# Estimates from a network trained on simulations for known or invented materials

When V₅MoAg₂ intermetallic in P-4m2, no. 115 is calculated with ML-DFT-r2SCAN, the permittivity at 633 nm (ε2) is 30.0. We ran ML-DFT-r2SCAN on Hf₂Nb₃Au intermetallic in P4/mmm, no. 123 and found that its permittivity at 633 nm (ε2) is 19.8.